Learned estimates of DFT results for possibly hypothetical materials:

formula & symmetry & functional & hole Fröhlich coupling constant \\
\hline
SrMgCdCl6 & P-31c & ML-r²SCAN+rVV10 and r²SCAN & 10 \\
tetragonal Ra$_2$Ag$_2$TeSeF$_2$ & P4mm & ML-r²SCAN & 3 \\
rhombohedral La$_6$MoO$_{12}$ & R$\bar{3}$ & ML-r²SCAN & 6 \\
MgAg$_{2}$SiTe$_{4}$ & I$\bar{4}$ & ML-r²SCAN+rVV10 and r²SCAN & 0.3 \\
orthorhombic NaSn$_2$As$_3$ & Cmc2$_1$ & ML-r²SCAN+rVV10 and r²SCAN & 0.3 \\
Ga4AsP3 & Amm2 & ML-r²SCAN+rVV10 and r²SCAN & 0.19 \\
monoclinic NiSnS$_3$ & C2/m & ML-r²SCAN+rVV10 and r²SCAN & 0.6 \\
triclinic Cd$_3$ZnGe$_5$O$_{14}$ & P1 & ML-r²SCAN & 7 \\
KNaY2P4O14 & P21/m & ML-r²SCAN & 12 \\
monoclinic Ba$_4$Nb$_4$Co$_3$Ni$_2$O$_{22}$ & Cc & ML-r²SCAN & 4 \\
tetragonal Sr$_3$B$_3$Sn$_2$SbO$_{14}$ & P$\bar{4}$2m & ML-r²SCAN & 11 \\
monoclinic La$_3$MoS$_6$ & P2/m & ML-r²SCAN+rVV10 and r²SCAN & 2.0 \\